ML-DFT (r2SCAN) predicts that a Be3Tl electrode on a-SiO2 (remark: a learned potential made the glass; this method failed a lab check) has an effective work function of 3.84 eV. ML-DFT (r2SCAN) gives a Lu3In electrode on a-Al2O3 (remark: a learned potential made the glass; this method failed a lab check) an effective work function of 3.43 eV. ML-DFT (r2SCAN) gives a Ta3Al electrode on a-HfSiO4 (remark: a learned potential made the glass; this method failed a lab check) an effective work function of 4.06 eV. ML-DFT (r2SCAN) predicts that crystalline Hf3CaC4 on amorphous ZrO2 (remark: a learned potential made the glass; this method failed a lab check) has an effective work function of 3.61 eV. ML-DFT (r2SCAN) predicts that a Ti3Pt electrode on a-HfSiO4, with 2 interfacial O atoms per nm² (remark: a learned potential made the glass; this method failed a lab check) has an effective work function of 4.02 eV. ML-DFT (r2SCAN) predicts that PdTi on amorphous HfSiO4 (remark: a learned potential made the glass; this method failed a lab check) has an effective work function of 4.12 eV. ML-DFT (r2SCAN) predicts that a Fe3Bi electrode on a-HfO2 (remark: a learned potential made the glass; this method failed a lab check) has an effective work function of 4.34 eV. ML-DFT (r2SCAN) gives Mn3Sr on amorphous ZrO2 (remark: a learned potential made the glass; this method failed a lab check) an effective work function of 3.52 eV. ML-DFT (r2SCAN) predicts that a Nb3Ni electrode on a-SiO2 (remark: a learned potential made the glass; this method failed a lab check) has an effective work function of 4.04 eV. ML-DFT (r2SCAN) predicts that a crystalline V3TaN4 electrode on a-Al2O3 (remark: a learned potential made the glass; this method failed a lab check) has an effective work function of 3.53 eV. ML-DFT (r2SCAN) predicts that BaCu on amorphous HfSiO4 (remark: a learned potential made the glass; this method failed a lab check) has an effective work function of 3.66 eV. ML-DFT (r2SCAN) gives Ir3Al on amorphous Al2O3 (remark: a learned potential made the glass; this method failed a lab check) an effective work function of 4.60 eV.